Neural-network predictions for known or invented materials

With ML-DFT (r2SCAN), we obtain for Ti23.3Nb6.1Si2.9O67.7 glass (remark: a learned potential made the glass) a form. energy of -2.7 eV per atom.
Calculations on Cs2CaSnTe4 (P-43m) with ML-DFT (r2SCAN) yield a ΔEf of -1.1 eV per atom.
With ML-r2SCAN+U, we obtain for Mn8Ga14Ge8RhO48 (Cm) a hole effective mass of 12 m_e.
With ML-DFT (r2SCAN), we obtain for the (001) face of Ta8Ti4Ga4B8W3N5 (P4mm, tetragonal) a specific surface energy of 1.3 J m-2.
Calculations on the (312) face of WGa3 (C2/m, monoclinic) with ML-DFT (r2SCAN) yield a specific surface energy of 1.3 J m-2.
Calculations on U2TaAl4Mo4 (Amm2, orthorhombic) with ML-DFT (r2SCAN) yield a shear modulus of elasticity of 73 GPa.
With ML-r2SCAN+rVV10, we obtain for amorphous K96Hf4 oxide (remark: a learned potential made the glass) a Young's modulus of elasticity of 23 GPa.
With ML-r2SCAN+rVV10 with HSE06 band edges, we obtain for Pnma NdGaO3(110) on P63/mmc LiNbO2(0001) (remark: 4f levels left out) a VBO (film − the substrate) of -4.2 eV.
Calculations on AcGaNpO6 (P312) with ML-r2SCAN+U yield a hole effective mass of 17 m_e.
Calculations on the (210) face of iridium monosilicide (IrSi) (Pm-3m, cubic) with ML-DFT (r2SCAN) yield a specific surface energy of 0.6 J m-2.
With an ML model of a learned potential, we obtain for AsSbTe glass (atomic ratio As:Sb:Te = 42:17:41) a density ρ of 5.6 g/cm^3.
Calculations on the (11-1) surface of K3AgHgSb2 (Pc) (from the bulk band edges) with ML-hybrid DFT (HSE06) yield an ionization potential of 3.4 eV.
With ML-DFT (r2SCAN), we obtain for Rb10Pu6U4O35 (C2, monoclinic) an electron band mass of 10 m_e.
Calculations on MnGa2TeO8 (Cmmm, orthorhombic) with ML-DFT (r2SCAN) yield an electronic part of the relative permittivity at the r²SCAN level of 5.4.
Calculations on Sc6InAl3 (P2_1/m, monoclinic) with ML-DFT (r2SCAN) yield a predicted bandgap energy of 0.0 eV.
Calculations on Cu3Co4O12 (Im-3) with ML-r2SCAN+U yield an ωp of 1.7 eV.
Calculations on Ga4Sc2O9 (P-3c1, trigonal) with ML-DFT (r2SCAN) yield an ε(0) of 17.
Calculations on Mg2In3Au3 (Immm) with ML-DFT (r2SCAN) yield a bulk elastic modulus of 75 GPa.
With ML-DFT (r2SCAN), we obtain for the (311) face of Ir2ReGe (Fm-3m, cubic) a WF of 4.9 eV.
With ML-hybrid DFT (HSE06), we obtain for Ga4Bi2O9 (P-3c1, trigonal) a predicted bandgap energy of 3.9 eV.
With ML-r2SCAN+U, we obtain for CsSrFe3O6 (Pca2_1, orthorhombic) a hole effective mass of 11 m_e.
With ML-r2SCAN+rVV10, we obtain for monolayer SnS on ZrC(100) an unrelaxed separation energy per unit area of 0.9 J m-2.
Calculations on a Sc_i center in CsScO2 (Pna2_1, orthorhombic) with ML-r2SCAN with HSE06 band edges (remark: further charges may be stable) yield a charge-state transition level (+/0) referenced to the VBM of 4.8 eV.
Calculations on the junction between AlAs and Zn0.875Mg0.125S0.3125Te0.6875 (substrate: InP(001)) with ML-HSE06 + spin-orbit coupling (remark: this method failed a lab check) yield a VBO (first layer − the second layer) of 0.0 eV.
With ML-r2SCAN+rVV10 with HSE06 band edges, we obtain for Pnma LaGaO3(001) on R-3 MgTiO3(10-14) a VBO (film − the substrate) of 0.4 eV.
With ML-DFT (r2SCAN), we obtain for the (201) face of Sr2Bi2O5 (Cmce, orthorhombic) a specific surface energy of 0.5 J m-2.
With ML-hybrid DFT (HSE06), we obtain for TaCo(PO4)(OH) (P-1, triclinic) an ε∞ of 3.5.
Calculations on a trigonal V6C5 (0001) contact to cubic CsBr (110) with ML-r2SCAN+rVV10 with HSE06 band edges (remark: this method failed a lab check) yield an n-type barrier height of 2.5 eV.
Calculations on crystalline CdTi on amorphous HfSiO4 with 4.5 O/nm² between them with ML-DFT (r2SCAN) (remark: a learned potential made the glass; this method failed a lab check) yield an EWF of 4.1 eV.
Calculations on Li3CaSrNbN4 (Cc, monoclinic) with ML-hybrid DFT (HSE06) yield a ΔEf of -0.9 eV per atom.
With ML-DFT (r2SCAN), we obtain for the (111) surface of NiMgF4 (C2/c) an ionization potential of 7.2 eV.
With ML-r2SCAN+rVV10 with HSE06 band edges, we obtain for C on Te's site in TiGeTe6 (C2/m) (in the growth that favours it most) (remark: further charges may be stable) a formation energy for EF in the middle of the band gap of 3.3 eV.